Q: What does ML-r²SCAN give for ScZr$_3$Sb$_4$ (P3m1)?
A: The DOS at the Fermi level is 0.50 per eV per atom.